# Approximate values from a learned model for materials that may not exist (not calculations)

The (211) surface of MgHf2Si2 (P4/mbm) was studied in ML-r²SCAN, where its surface energy equals 1.7 J/m^2. Within ML-r²SCAN, Al2BaSi2O8 (C2/c, No. 15) (remark: without LO-TO splitting) is found to have a highest Γ-point phonon frequency of 1134 cm-1. Within ML-r²SCAN+rVV10, a (0001)-oriented W3Se4O2 surface (P-6m2, No. 187) (from the bulk band edges) is found to have an ionisation energy of 5.4 eV. Within ML-r²SCAN+rVV10, amorphous Sb6Se78S16 (remark: a learned potential made the glass) is found to have a formation energy per atom (E_form) of 0.1 eV atom⁻¹. Within ML-r²SCAN, K2ZrCl3F3 (P-3) is found to have a low-frequency dielectric constant of 7. Within ML-r²SCAN+U and HSE06, MnAl2F6 (C2/c) is found to have an electronic dielectric constant of 2.1. Within ML-r²SCAN, the PdBi2/diamond (110) metal-semiconductor junction is found to have an interface energy per unit area of 4.5 J/m^2. Within an ML model of a learned potential, amorphous silicon scandium lanthanum oxide (Sc/(Si+Sc+La) = 0.21, La/(Si+Sc+La) = 0.1) is found to have a mass density ρm of 2.9 g/cm3. NbLa3O7 (C222, No. 21) was studied in ML-r²SCAN, where its estimated band gap equals 3.5 eV. CsSr3UGa3O11 (P-1) was studied in ML-r²SCAN, where its electron effective mass equals 47 m_e. Lu2O3 (100) with a SiC (110) (F-43m) overlayer was studied in ML-r²SCAN+rVV10 with HSE06 band edges, where its valence band step from Lu2O3 to SiC equals 1.5 eV. AgBSe2 (P42/m, No. 84) was studied in ML-r²SCAN+rVV10, where its electron effective mass equals 0.8 m_e. Within ML-r²SCAN+rVV10 with HSE06 band edges, the TaN (110)/monolayer Bi2Te3 contact (remark: this method failed a lab check) is found to have an n-type SBH of -0.7 eV. Within ML-r²SCAN+U+rVV10, a (110)-oriented Ag3O4 surface (Cmmm, No. 65) is found to have a surface energy of 0.7 J/m^2. LaRhZn (P4/nmm) was studied in ML-r²SCAN, where its bulk modulus K equals 73 GPa. LaSe on GaN(000-1) was studied in ML-r²SCAN with HSE06 band edges (remark: this method failed a lab check), where its n-type SBH equals 1.5 eV. Within ML-r²SCAN+rVV10, PrRhS3 (Pnma) is found to have an electron effective mass of 0.9 m_e. Within ML-r²SCAN, the neutral point defect Vac_Na in Y5Na2B8 (R-3m, No. 166) (Na-rich) is found to have a formation energy of 0.7 eV. Within ML-r²SCAN+rVV10, amorphous yttrium tantalum silicon oxide (Ta/(Y+Ta+Si) = 0.41, Si/(Y+Ta+Si) = 0.13) (remark: a learned potential made the glass) is found to have a formation energy per atom (E_form) of -3.4 eV atom⁻¹. Within ML-r²SCAN, zeta-Fe2N-type V2C is found to have an electrical resistivity at 300 K of 51 μΩ-cm. Within ML-r²SCAN, a (10-10)-oriented In2CaAs2 surface (P63/mmc, No. 194) (from the bulk band edges) is found to have an ionisation energy of 3.1 eV. TlLa5B2S11 (I-4, No. 82) was studied in ML-r²SCAN, where its hole effective mass equals 1.7 m_e. a (110)-oriented AgMg2Ho surface (Fm-3m, No. 225) was studied in ML-r²SCAN, where its work function equals 3.6 eV. Within ML-r²SCAN with HSE06 band edges, the point defect Si_O in Ba3SiO (Imma, No. 74) (in the growth that favours it most) (remark: further charges may be stable) is found to have an energy of defect formation with the Fermi level at the gap centre of 3.1 eV. Within ML-r²SCAN, a dilute Zr impurity in Al (P63/mmc, No. 194) is found to have an enthalpy of solution from the pure element of -1.3 eV. Within ML-DD-RSH-CAM, Co on Zn's site in ZnTa2O6 (Pbcn) (remark: further charges may be stable) is found to have a charge-state transition level (0/−1) referenced to the VBM of 5.2 eV. a (010)-oriented RuBa2O6 surface (P21/c, No. 14) was studied in ML-r²SCAN+rVV10, where its surface energy equals 0.6 J/m^2. Within ML-r²SCAN+rVV10, ThP (100) grown on NdAlO3 (11-20) (remark: this method failed a lab check) is found to have a work of separation (WoS) of 1.3 J/m^2. Within ML-GGA-PBEsol, a (116)-oriented InTi2C surface (P-4m2, No. 115) is found to have a work function of 3.9 eV. Within an ML model of a dielectric-dependent hybrid + SOC, PbHfO3/BaSnO3, pseudomorphic on GdScO3(001) (remark: this method failed a lab check) is found to have a valence band step from BaSnO3 to PbHfO3 of 1.5 eV. a-SiO2 with a Nb3Ca overlayer was studied in ML-r²SCAN (remark: a learned potential made the glass), where its rigid work of separation equals 2.4 J/m^2. Within ML-r²SCAN, Ni3KGe2 (P63/mmc, No. 194) is found to have a bulk modulus K of 63 GPa.